README: all listed values are machine-learned estimates of what the stated method would give and should not be cited as calculations or measurements. Some random noise has been added.

Going by estimated HSE06, the defect binding energy (pair and separate parts all uncharged, positive means bound) for a pair of adjacent defects in InP (F-43m) comprising F at a site normally held by P and Fe at an interstitial site should be 1.77 eV.
Q: What is the estimated HSE06 neutral-pair binding energy (positive when the pair is more stable than its separate neutral parts) for the 1NN complex of B at an interstitial site with one S atom in an interstitial position in β-Si3N4? A: 4.71 eV.
Within estimated HSE06, the neutral complex binding energy for a single Pt atom replacing Sc directly beside a vacancy left by a missing O atom in Sc2O3 (Ia-3) comes to 1.6 eV.
Modelling monoclinic HfO2 containing one Ni atom in an interstitial position and substitutional H on the O site as nearest neighbours (remark: all defects neutral) with estimated HSE06, one finds that the defect-pair binding energy is 2.52 eV.
For the nearest-neighbour configuration of a single Mo interstitial and interstitial Hf in θ-Al2O3 (remark: all defects neutral), the estimated HSE06 defect-defect binding energy is about 1.62 eV.
The pair binding strength (energy by which the neutral pair lies below its separate neutral constituents) obtained with estimated HSE06 for a complex of a single W interstitial and substitutional Si on the As site at nearest-neighbour separation in GaAs (F-43m) is 1.62 eV.
If estimated HSE06 is used for a pair of adjacent defects in CeO2 comprising Se substituting for O and interstitial Al, the resulting neutral complex binding energy is about -0.1 eV.
The estimated HSE06 number for the pairwise binding energy of a vacancy on the O sublattice and the S-on-O substitution on neighbouring sites in quartz-type GeO2 (remark: all defects neutral) is 0.4 eV.
The estimated HSE06 value of the neutral-state binding energy for Cl at an interstitial site and one Fe atom in an interstitial position side by side in CdTe is about 1.7 eV.
Q: What is the estimated HSE06 pair binding strength (energy by which the neutral pair lies below its separate neutral constituents) for interstitial Mn and Cl at an interstitial site in adjacent positions in the α-Al2O3 lattice? A: 5.4 eV.
